Machine-learning estimates, not calculations

{"compound": "diamond cubic silicon", "system": "pair made of interstitial chromium and interstitial cobalt (Cr_i–Co_i)", "method": "estimated hybrid DFT (HSE06)", "binding energy (positive if they attract) (Fermi level at the valence band's top) [eV]": -0.09}
{"compound": "o-hafnium oxide", "space_group": "Pca21, #29", "system": "pair made of an oxygen monovacancy and a tungsten substitutional on hafnium (V_O–W_Hf)", "method": "estimated hybrid DFT (HSE06)", "binding energy (positive if they attract) (W_Hf(-4) + v_O(-2) → W_Hf–v_O(-6)) [eV]": 1.07}
{"compound": "3C-silicon carbide", "system": "pair made of interstitial cobalt and a phosphorus substitutional on silicon (Co_i–P_Si)", "method": "ML-predicted hybrid DFT (HSE06)", "binding energy (positive if they attract) (P_Si(+1) + Co_i(+1) → P_Si–Co_i(+2)) [eV]": -0.59}
{"compound": "θ-alumina", "system": "pair made of interstitial carbon and a beryllium substitutional on aluminum (C_i–Be_Al)", "method": "ML-hybrid DFT (HSE06)", "binding energy (positive if they attract) (Be_Al(-1) + C_i(+1) → Be_Al–C_i(0)) [eV]": 1.44}
{"compound": "ordered Hf0.5Zr0.5O2", "space_group": "Pc, #7", "system": "pair made of a lithium substitutional on hafnium and an indium substitutional on zirconium (Li_Hf–In_Zr), alloy with ordered site occupancy", "method": "ML-hybrid DFT (HSE06)", "remark": "shallow levels aren't counted", "transition level above valence band (+1/0) [eV]": 0.58}
{"compound": "C (carbon)", "space_group": "Fd-3m, #227", "system": "pair made of interstitial oxygen and substitutional magnesium (O_i–Mg_C)", "method": "ML-predicted hybrid DFT (HSE06)", "binding energy (positive if they attract) (Mg_C(0) + O_i(0) → Mg_C–O_i(0)) [eV]": 4}